{"compound": "Bi₂PN", "space_group": "No. 2", "method": "ML-r²SCAN+rVV10", "predicted Eg [eV]": 0.00}
{"compound": "Zn₄TbSb₅", "space_group": "No. 71", "method": "ML-r²SCAN+rVV10", "rigidity modulus [GPa]": 27.5}
{"compound": "Ag2MgSnS4", "space_group": "P-42m", "method": "ML-r²SCAN", "average lattice thermal conductivity κL at 300 K without isotope scattering (Boltzmann transport equation, r2SCAN) [W/mK]": 1.09}
{"compound": "TaCd3", "space_group": "P-6m2", "system": "(10-10) surface", "method": "ML-r²SCAN+rVV10", "surface energy per unit area [J m-2]": 1.15}
{"compound": "Pm-3m Ca3PN(100) on P-3m1 BaMg2Bi2(10-11)", "method": "ML-r²SCAN+rVV10 with HSE06 band edges", "valence band discontinuity ΔEv (positive if higher in Ca₃PN) [eV]": -0.11}
{"compound": "ZrMg₃Se₅", "space_group": "No. 12", "method": "ML-r²SCAN+rVV10", "ΔHf [eV/atom]": -1.48}
{"compound": "Pd₃ZnSc₄", "space_group": "No. 157", "method": "ML-r²SCAN", "rigidity modulus [GPa]": 31.5}
{"compound": "CoMgAs₂O₇", "space_group": "No. 11", "method": "ML-r²SCAN+U", "electron effective mass m* [m₀]": 0.44}
{"compound": "Mn₆Si₆Ir₁₁Pd₃(202̄1)", "space_group": "No. 189", "method": "an ML model of the study of adsorption in HSE06 (starting from r²SCAN's structures)", "HSE06-calculated chlorine adsorption energy ΔE_Cl [eV]": -1.50}
{"compound": "MgSe₁₋ₓTeₓ (x = 0.0625)/In₀.₆₈₇₅Al₀.₁₈₇₅Ga₀.₁₂₅As heterojunction, strained to InP (001)", "method": "ML-HSE06 with spin–orbit coupling", "remark": "this method failed a lab check", "valence band discontinuity ΔEv (positive if higher in MgSe₀.₉₃₇₅Te₀.₀₆₂₅) [eV]": -1.45}
{"compound": "C₁₂H₁₈BrN₄O₃Re", "space_group": "No. 2", "method": "ML-r²SCAN+rVV10", "remark": "without LO-TO splitting", "highest Γ-point phonon frequency [cm^-1]": 3220}
{"compound": "InO₂Ba", "space_group": "No. 114", "method": "ML-r²SCAN+U", "electron effective mass m* [m₀]": 0.75}
{"compound": "Ga₄As₂O₉", "space_group": "No. 150", "system": "neutral missing As atom, at the As-rich extreme", "method": "ML-r²SCAN", "formation energy [eV]": 5.37}
{"compound": "GePTe₂", "space_group": "No. 160", "method": "ML-HSE", "predicted Eg [eV]": 0.00}
{"compound": "HgCdTe₂(001) [zincblende (100)] on top of InP(110)", "method": "ML-r²SCAN+rVV10 with HSE06 band edges", "valence band discontinuity ΔEv (positive if higher in HgCdTe₂) [eV]": 0.34}
{"compound": "Al₂LaBaGe₂", "space_group": "No. 164", "method": "ML-r²SCAN", "predicted Eg [eV]": 0.00}